Surrogate-model predictions

When the InF3(10-14)/Ba3SiO5(112) interface is calculated with ML-estimated r2SCAN+rVV10, the work of separation W_sep is 1.2 J/m^2. We ran ML-estimated r2SCAN+rVV10 on the TiSi2(010) [Fddd]/Au(111) interface and found that its work of separation W_sep is 2.5 J/m^2. We ran ML-estimated r2SCAN+rVV10 on the RuO2(100)/AuSn(0001) interface and found that its work of separation W_sep is 1.3 J/m^2. When the CaSe(100)/ZnGa2Te4(001) interface is calculated with ML-estimated r2SCAN+rVV10, the work of separation W_sep is 0.8 J/m^2. When the Mo2B(001)/TmMg(100) interface is calculated with ML-estimated r2SCAN+rVV10, the work of separation W_sep is 4.3 J/m^2. We ran ML-estimated r2SCAN+rVV10 on Fm-3m Co2FeGa(111) on I41/amd YSi2(001) and found that its work of separation W_sep is 4.7 J/m^2. We ran ML-estimated r2SCAN+rVV10 on P63/mmc Zn(10-10) on R-3m As(0001) and found that its work of separation W_sep is 0.6 J/m^2. When the ScAl3(100)/Tb(10-10) interface is calculated with ML-estimated r2SCAN+rVV10, the work of separation W_sep is 2.6 J/m^2. We ran ML-estimated r2SCAN+rVV10 on Pnma GdAlO3(001) on I4/mmm SrO2(001) and found that its work of separation W_sep is 0.8 J/m^2. We ran ML-estimated r2SCAN+rVV10 on the SrGd2O4(001)/InP(110) interface and found that its work of separation W_sep is 0.7 J/m^2. We ran ML-estimated r2SCAN+rVV10 on the Cr3C(001)/Rh(111) interface and found that its work of separation W_sep is 6 J/m^2. We ran ML-estimated r2SCAN+rVV10 on the Ta2C(01-11)/MoSe2(0001) interface (remark: this method failed a lab check: work of separation) and found that its work of separation W_sep is 1.1 J/m^2. We ran ML-estimated r2SCAN+rVV10 on the CuAu(101)/wurtzite-structured GaN(10−10) interface (remark: this method failed its lab check) and found that its work of separation W_sep is 1.6 J/m^2. We ran ML-estimated r2SCAN+rVV10 on the Sn(100)/rhombohedral perovskite-structured LaAlO3(10−14) interface (remark: this method failed a lab check: a work of adhesion's change between two substrates) and found that its work of separation W_sep is 0.7 J/m^2. When P63/mmc MoS2(0001) on P63mc PbI2(0001) is calculated with ML-estimated r2SCAN+rVV10, the work of separation W_sep is 0.2 J/m^2. When the Al3Sc(111)/FeB-structured TiB(210) interface is calculated with ML-estimated r2SCAN+rVV10 (remark: this method has passed no lab check, and failed one on pairs that react), the work of separation W_sep is 3.4 J/m^2. When the ZnAl2Te4(100)/AuBr(001) interface is calculated with ML-estimated r2SCAN+rVV10, the work of separation W_sep is 0.2 J/m^2. When P4/mbm Hf3Ge2(110) on P6/mmm YSi2(11-20) is calculated with ML-estimated r2SCAN+rVV10, the work of separation W_sep is 2.6 J/m^2. We ran ML-estimated r2SCAN+rVV10 on the Ni3B(001)/CuAu(110) interface and found that its work of separation W_sep is 3.4 J/m^2. We ran ML-estimated r2SCAN+rVV10 on Ti(0001) on TaB(101) (CrB structure) (remark: this method has passed no lab check, and failed one on pairs that react) and found that its work of separation W_sep is 4.9 J/m^2. When I4/mcm Ta2B(001) on I4/mmm Y2BiO2(001) is calculated with ML-estimated r2SCAN+rVV10, the work of separation W_sep is 2.8 J/m^2. When Fddd TiSi2(010) on P4/mbm Ta3B2(110) is calculated with ML-estimated r2SCAN+rVV10, the work of separation W_sep is 4.1 J/m^2. We ran ML-estimated r2SCAN+rVV10 on the BiSe2(10-1)/K2PtS2(011) interface and found that its work of separation W_sep is 0.5 J/m^2. When Zr(0001) on BaO(110) (rock salt structure) is calculated with ML-estimated r2SCAN+rVV10 (remark: this method failed a lab check: a work of adhesion's change between two substrates), the work of separation W_sep is 2.2 J/m^2. When the HfRu(100)/Xe(111) interface is calculated with ML-estimated r2SCAN+rVV10 (remark: this method failed a lab check: work of separation), the work of separation W_sep is 0.5 J/m^2. We ran ML-estimated r2SCAN+rVV10 on the CoAl(110)/Fe4N(100) interface and found that its work of separation W_sep is 4.8 J/m^2. We ran ML-estimated r2SCAN+rVV10 on the TiAl(101)/ZrO2(110) (polar orthorhombic hafnia type) interface (remark: this method failed a lab check: a work of adhesion's change between two substrates) and found that its work of separation W_sep is 2 J/m^2. When the CaO2(001)/CsPbF3(100) interface is calculated with ML-estimated r2SCAN+rVV10, the work of separation W_sep is 0.7 J/m^2. We ran ML-estimated r2SCAN+rVV10 on the cubic SrZrO3(110)/Th2N2Te(103) interface and found that its work of separation W_sep is 1.6 J/m^2. When P4/mmm CoPt(101) on Im-3m Nb(110) is calculated with ML-estimated r2SCAN+rVV10, the work of separation W_sep is 4.9 J/m^2. When the Cr(110)/Sr-terminated orthorhombic perovskite-structured SrZrO3(010) interface is calculated with ML-estimated r2SCAN+rVV10 (remark: this method failed a lab check: a work of adhesion's change between two substrates), the work of separation W_sep is 1.3 J/m^2. When the Nb(100)/PbBrF(001) interface is calculated with ML-estimated r2SCAN+rVV10 (remark: this method failed a lab check: work of separation), the work of separation W_sep is 1.2 J/m^2.